Surrogate-model predictions

[ML-estimated r²SCAN+rVV10] Pm-3m TmMg(110) on Pnnm Zr2Se(110): work of separation = 2.3 J/m²